Q: What does ML-r2SCAN give for Cu3SiSeTe3 [Cm, monoclinic]?
A: The plasma frequency is 2.85 eV.

Task: estimate the ML-PBE0 result for Ti7TeO16 [Cm, monoclinic].
Answer: static dielectric constant 43.4

Task: estimate the ML-r2SCAN result for the neutral sulfur vacancy (VS) in LiZn2AlS4 [Pmn21, orthorhombic] (S-rich).
Answer: formation energy 4.06 eV

Task: estimate the ML-r2SCAN result for amorphous Ni57Si33B10 (remark: a learned potential made the glass).
Answer: density 6.73 g/cm³

Task: estimate the ML-r2SCAN result for lithium chloride [P63mc, hexagonal].
Answer: formation energy -2.07 eV/atom

Task: estimate the ML-r2SCAN result for a single Sb ↔ Si site swap in Y5Si2Sb [I4/mcm, tetragonal] (charge: 0).
Answer: energy to exchange two nearby atoms 0.67 eV

Task: estimate the ML-r2SCAN result for C14H13NO5 [P-1].
Answer: mean lattice thermal conductivity with one isotope of each element at 300 K by the Boltzmann equation in r2SCAN 1.60 W/(m K)

Task: estimate the ML-r²SCAN+rVV10 with HSE06 band edges result for Ag(111) on top of Ca-terminated orthorhombic perovskite-structured CaZrO3(010).
Answer: electron barrier 2.54 eV